Estimates for ideal, clean interfaces

surrogate r2SCAN+rVV10 gives P6<sub>3</sub>mc AlN(10-10) on top of P4<sub>2</sub>/mnm Bi<sub>2</sub>MgO<sub>6</sub>(100) a work of separation of 2.8 J/m².

surrogate r2SCAN+rVV10 predicts that P6<sub>3</sub>/mmc Cd(10-11) on top of Fm-3m K<sub>2</sub>S(111) (remark: this method failed a lab check: work of separation) has a work of separation of 0.46 J/m².

surrogate r2SCAN+rVV10 predicts that F-43m BN(110) on top of F-43m GaSb(110) has a work of separation of 0.32 J/m².

surrogate r2SCAN+rVV10 predicts that Fd-3m Ge(110) on top of I-42d AgAlS<sub>2</sub>(101) has a work of separation of 1.08 J/m².

surrogate r2SCAN+rVV10 predicts that P4<sub>2</sub>/nmc ZrO<sub>2</sub>(001) on top of Fm-3m AgBr(100) has a work of separation of 0.44 J/m².

surrogate r2SCAN+rVV10 predicts that Imma BaAg<sub>2</sub>(121) on top of P-3m1 SnS<sub>2</sub>(0001) (remark: this method failed a lab check: work of separation) has a work of separation of 1.05 J/m².

surrogate r2SCAN+rVV10 gives P-3m1 MgBe<sub>2</sub>N<sub>2</sub>(10-11) on top of Pnma LaYO<sub>3</sub>(100) a work of separation of 1.15 J/m².

surrogate r2SCAN+rVV10 gives Pd(111) on top of Sb<sub>2</sub>O<sub>3</sub>(100) (remark: this method failed a lab check: a work of adhesion's change between two substrates) a work of separation of 0.89 J/m².

surrogate r2SCAN+rVV10 predicts that P6<sub>3</sub>/mmc K<sub>3</sub>P(10-10) on top of P6<sub>3</sub>/mmc WS<sub>2</sub>(0001) has a work of separation of 0.44 J/m².

surrogate r2SCAN+rVV10 predicts that P63/mmc Cd(0001) on Fm-3m CoSi2(111) has a work of separation of 1.51 J/m².

surrogate r2SCAN+rVV10 predicts that Pm-3m LaSn<sub>3</sub>(100) on top of I4/mmm TiAl<sub>3</sub>(101) has a work of separation of 2.35 J/m².

surrogate r2SCAN+rVV10 predicts that Li(110) on top of baddeleyite-structured HfO<sub>2</sub>(−111) (remark: this method failed a lab check: a work of adhesion's change between two substrates) has a work of separation of 1.27 J/m².

surrogate r2SCAN+rVV10 gives Pnma CaSnO<sub>3</sub>(001) on top of F-43m ErNiSb(110) a work of separation of 1.97 J/m².

surrogate r2SCAN+rVV10 predicts that I4/mmm Mn2Au(110) on Fm-3m TmN(100) (remark: this method failed a lab check: work of separation) has a work of separation of 1.77 J/m².

surrogate r2SCAN+rVV10 gives Fe(110) on top of rutile-structured GeO<sub>2</sub>(101) (remark: this method failed a lab check: a work of adhesion's change between two substrates) a work of separation of 2.53 J/m².

surrogate r2SCAN+rVV10 gives Fm-3m AcH2(110) on Pm-3m SrMg(110) a work of separation of 1.2 J/m².

surrogate r2SCAN+rVV10 gives Sn(100) on top of KTaO<sub>3</sub>(110) (remark: this method failed a lab check: a work of adhesion's change between two substrates) a work of separation of 0.56 J/m².

surrogate r2SCAN+rVV10 gives Fd-3m YPt2(110) on P6222 NbSi2(10-10) a work of separation of 4.11 J/m².

surrogate r2SCAN+rVV10 predicts that I4/mmm Sr<sub>3</sub>Ti<sub>2</sub>O<sub>7</sub>(001) on top of P-3m1 Pr<sub>2</sub>O<sub>2</sub>S(01-11) has a work of separation of 0.96 J/m².

surrogate r2SCAN+rVV10 gives Cmcm LaRh(001) on top of Pnma MoO<sub>3</sub>(100) (remark: this method failed a lab check: work of separation) a work of separation of 2.83 J/m².

surrogate r2SCAN+rVV10 predicts that P6<sub>3</sub>/mmc Ti(0001) on top of C2/m Pt<sub>3</sub>Si(10-1) has a work of separation of 5.1 J/m².

surrogate r2SCAN+rVV10 predicts that R-3m MgCN<sub>2</sub>(01-12) on top of Pnma BaBr<sub>2</sub>(100) has a work of separation of 0.52 J/m².

surrogate r2SCAN+rVV10 predicts that Pnma PtSi(100) on top of Pm-3m PrMg(110) has a work of separation of 3.05 J/m².

surrogate r2SCAN+rVV10 gives P4/mmm FePt(101) on top of Pmmn CrSBr(001) (remark: this method failed a lab check: work of separation) a work of separation of 0.32 J/m².

surrogate r2SCAN+rVV10 gives Fm-3m Al(100) on top of P6<sub>3</sub>/mmc Ru(0001) a work of separation of 4.55 J/m².

surrogate r2SCAN+rVV10 predicts that Pm-3m Rb3AuO(110) on R-3m RbLaSe2(10-14) has a work of separation of 0.57 J/m².

surrogate r2SCAN+rVV10 predicts that Cmcm VB(010) on Fd-3m CoCr2O4(100) (remark: this method failed a lab check: work of separation) has a work of separation of 4.02 J/m².

surrogate r2SCAN+rVV10 gives I-4 Zr<sub>3</sub>Te(101) on top of I4/mmm Bi<sub>2</sub>O<sub>2</sub>Se(101) (remark: this method failed a lab check: work of separation) a work of separation of 2.11 J/m².

surrogate r2SCAN+rVV10 predicts that I4<sub>1</sub>/amd Sn(110) on top of I4/mcm W<sub>5</sub>Si<sub>3</sub>(101) has a work of separation of 2.31 J/m².

surrogate r2SCAN+rVV10 predicts that Fdd2 Y3Ge5(011) on I-42d CdSnP2(100) (remark: this method failed a lab check: work of separation) has a work of separation of 1.29 J/m².

surrogate r2SCAN+rVV10 predicts that P-4m2 AlInAs<sub>2</sub>(100) [zincblende (110)] on top of Fm-3m CaS(100) has a work of separation of 0.64 J/m².

surrogate r2SCAN+rVV10 gives I4/mcm Nb5Si3(110) on P63/mmc Tc(10-10) a work of separation of 4.82 J/m².